Values estimated by a neural network for materials that may not exist

With ML-DFT-r2SCAN, we obtain for a CoGa contact to InGaP2(001) an interfacial energy per unit area (γ_int) of 0.72 J/m^2.
With ML-DFT-r2SCAN, we obtain for ErSb on 3C-SiC(001) an interfacial energy per unit area (γ_int) of 2.18 J/m^2.
With ML-DFT-r2SCAN, we obtain for an AuCu3 contact to AlGaN2(000-1) an interfacial energy per unit area (γ_int) of 1.93 J/m^2.
With ML-DFT-r2SCAN, we obtain for a PtSi contact to Ge(111) an interfacial energy per unit area (γ_int) of 0.57 J/m^2.